Surrogate-model predictions

{"formula": "4H-SiC", "sg": "P63mc", "case": "Ti_C-C_i pair", "xc": "estimated HSE06", "remark": "shallow levels aren't counted", "+2/+1 charge-state transition energy above the VBM [eV]": 1.33}
{"formula": "monoclinic HfO2", "sg": "P21/c", "case": "Cu_Hf-F_i complex", "xc": "ML-predicted HSE06", "binding energy (positive if they attract) (Cu_Hf(-3) + F_i(-1) → Cu_Hf–F_i(-4)) [eV]": -0.09}
{"formula": "wurtzite GaN", "case": "nearest-neighbour configuration of the N_i defect and a single Be interstitial", "xc": "ML-estimated HSE06", "binding energy (positive if they attract) (between neutral defects) [eV]": 3.25}
{"formula": "alpha-Al2O3", "case": "lithium on the aluminum site paired with a Nb_Al substitution", "xc": "ML-estimated HSE06", "remark": "shallow levels aren't counted", "transition level above valence band (+1/0) [eV]": 0.68}